Estimates only: a machine-learned model predicted what each named method would give, and no value below is a calculation or measurement. Some random noise has been added.

Surrogate r2SCAN+rVV10 | the Ga(010)/W2C(111) boundary decorated with manganese at a coverage of 1.29 ML (remark: this method has passed no lab check, and failed one on pairs that react) | work of separation (relaxed, with the impurity staying on whichever surface gives the lower energy) | 4.5 J m⁻²
The surrogate r²SCAN prediction for the interfacial work of separation of CaO(110) coated with Pd(111), with sulfur at a dose of 1.2e15 cm^-2 at the boundary (remark: not checked against measurements) is about 0.81 J m⁻².
The surrogate r2SCAN+rVV10 value of the relaxed separation work (lower of the values for leaving the impurity on the film or on the substrate) for Pt(001) on Pd-terminated PdCoO2(0001) with oxygen at an areal density of 10.9 nm^-2 trapped beneath the film (remark: this method has passed no lab check, and failed one on pairs that react) is about 2.7 J m⁻².
The surrogate HSE data give the pairing energy (neutral pair from neutral constituents, positive if bound) for Al on Si's site next to interstitial F in zinc-blende SiGe (F-43m, an ordered alloy) as 1.3 eV.
